Estimates from a network trained on simulations for real and hypothetical materials (not calculations).

Formula & Functional & Remark & Predicted Tauc gap [eV] \\
\hline
amorphous B60Si40 oxynitride with 23% N & ML-r2SCAN with HSE06's shift & a learned potential made the glass; this method failed a lab check & 5.53 \\
amorphous Ta64Ga26Hf10 oxide & ML-r2SCAN with HSE06's shift & a learned potential made the glass; this method failed a lab check & 4.81 \\
amorphous lead lanthanum magnesium oxide (Pb₀.₇₈La₀.₁₃Mg₀.₀₉O₁.₀₆₅) & ML-r2SCAN with HSE06's shift & a learned potential made the glass; this method failed a lab check & 2.60 \\
a-HfLaSiON (18.1 at.% Hf, 10.6 at.% La, 9.1 at.% Si, 46 at.% O and 16.2 at.% N) & ML-r2SCAN with HSE06's shift & a learned potential made the glass; this method failed a lab check & 4.03 \\
a-Se-Ge-As (38 at.% Ge and 8 at.% As, balance Se) & ML-r2SCAN with HSE06's shift & a learned potential made the glass; this method failed a lab check & 1.20 \\
a-Te-Ga-Zr (29 at.% Ga and 17 at.% Zr, balance Te) & ML-r2SCAN with HSE06's shift & a learned potential made the glass; this method failed a lab check & 1.12 \\
amorphous Mo56Lu44 oxide & ML-r2SCAN with HSE06's shift & a learned potential made the glass; this method failed a lab check & 4.10 \\
a-Se-Ba-Te-S (29 at.% Ba, 10 at.% Te and 3 at.% S, balance Se) & ML-r2SCAN with HSE06's shift & a learned potential made the glass; this method failed a lab check & 1.74 \\
amorphous barium titanium silicon hafnium oxide (Ba₀.₅₈Ti₀.₂Si₀.₁₂Hf₀.₁O₁.₄₂) & ML-r2SCAN with HSE06's shift & a learned potential made the glass; this method failed a lab check & 4.79 \\
a-As-Si (22 at.% Si, balance As) & ML-r2SCAN with HSE06's shift & a learned potential made the glass; this method failed a lab check & 1.21 \\
a-Se-Sn-Te (36 at.% Sn and 15 at.% Te, balance Se) & ML-r2SCAN with HSE06's shift & a learned potential made the glass; this method failed a lab check & 0.73 \\
amorphous Hf70Al30 oxynitride with 48% N & ML-r2SCAN with HSE06's shift & a learned potential made the glass; this method failed a lab check & 3.48 \\
a-S-Si-Ag (36 at.% Si and 9 at.% Ag, balance S) & ML-r2SCAN with HSE06's shift & a learned potential made the glass; this method failed a lab check & 2.50 \\
amorphous Hf66Sc25Si9 oxide & ML-r2SCAN with HSE06's shift & a learned potential made the glass; this method failed a lab check & 5.55 \\
a-SiAlGeON (29.1 at.% Si, 5.2 at.% Al, 3 at.% Ge, 43.9 at.% O and 18.8 at.% N) & ML-r2SCAN with HSE06's shift & a learned potential made the glass; this method failed a lab check & 5.03 \\
amorphous B55La18Ti15P12 oxide & ML-r2SCAN with HSE06's shift & a learned potential made the glass; this method failed a lab check & 4.51 \\
amorphous Hf36Al35La29 oxide & ML-r2SCAN with HSE06's shift & a learned potential made the glass; this method failed a lab check & 5.70 \\
amorphous Ti89Ba11 oxide & ML-r2SCAN with HSE06's shift & a learned potential made the glass; this method failed a lab check & 4.10 \\
a-Te-Mg-As (24 at.% Mg and 13 at.% As, balance Te) & ML-r2SCAN with HSE06's shift & a learned potential made the glass; this method failed a lab check & 1.10 \\
amorphous Ta47Pb30Ge23 oxide & ML-r2SCAN with HSE06's shift & a learned potential made the glass; this method failed a lab check & 4.34 \\
amorphous Zr48Cu23Si21Y8 oxide & ML-r2SCAN with HSE06's shift & a learned potential made the glass; this method failed a lab check & 4.60 \\
amorphous Si72Al20Zn8 oxide & ML-r2SCAN with HSE06's shift & a learned potential made the glass; this method failed a lab check & 5.90 \\
amorphous Al61Ba26Si13 oxynitride with 37% N & ML-r2SCAN with HSE06's shift & a learned potential made the glass; this method failed a lab check & 4.05 \\
a-Si-Zr-O (cation ratio Si:Zr = 66:34) & ML-r2SCAN with HSE06's shift & a learned potential made the glass; this method failed a lab check & 5.81 \\
a-Hf0.55Zr0.26Al0.19O1.91 & ML-r2SCAN with HSE06's shift & a learned potential made the glass; this method failed a lab check & 5.36 \\
amorphous Zr38La34Al28 oxynitride with 50% N & ML-r2SCAN with HSE06's shift & a learned potential made the glass; this method failed a lab check & 3.24 \\
amorphous zirconium silicon lanthanum oxide (Zr₀.₅₄Si₀.₃₃La₀.₁₃O₁.₉₃₅) & ML-r2SCAN with HSE06's shift & a learned potential made the glass; this method failed a lab check & 5.46 \\
amorphous aluminum boron sodium titanium oxide (Al₀.₅B₀.₃₃Na₀.₁₃Ti₀.₀₄O₁.₃₉) & ML-r2SCAN with HSE06's shift & a learned potential made the glass; this method failed a lab check & 4.63 \\
amorphous aluminum sodium silicon oxide (Al₀.₄₉Na₀.₄Si₀.₁₁O₁.₁₅₅) & ML-r2SCAN with HSE06's shift & a learned potential made the glass; this method failed a lab check & 5.05 \\
amorphous Ti₀.₆₇Nb₀.₂₄Zr₀.₀₅Te₀.₀₄Ox & ML-r2SCAN with HSE06's shift & a learned potential made the glass; this method failed a lab check & 3.98 \\
amorphous Ta59Ti29Sr12 oxide & ML-r2SCAN with HSE06's shift & a learned potential made the glass; this method failed a lab check & 4.37 \\
amorphous aluminum calcium phosphorus oxide (Al₀.₈₁Ca₀.₁₂P₀.₀₇O₁.₅₁) & ML-r2SCAN with HSE06's shift & a learned potential made the glass; this method failed a lab check & 5.80 \\